{"formula": "CsPaOSe2", "sg": "P2_1/m, no. 11", "xc": "ML-r2SCAN+rVV10", "predicted smallest direct band-gap energy Eg,dir [eV]": 2.28}
{"formula": "C15H18O3S", "sg": "P21", "xc": "ML-r2SCAN+rVV10", "predicted smallest direct band-gap energy Eg,dir [eV]": 3.86}